Surrogate-model predictions

Task: estimate the ML-predicted r²SCAN+rVV10 result for a tetragonal TiAl(001)/tetragonal WB(112) junction.
Answer: ideal work of separation (W_sep) 5.3 J/m²

Task: estimate the ML-predicted r²SCAN+rVV10 result for a tetragonal Zr5Te4(100)/cubic GaN(110) junction (remark: this method failed a lab check: work of separation).
Answer: ideal work of separation (W_sep) 0.7 J/m²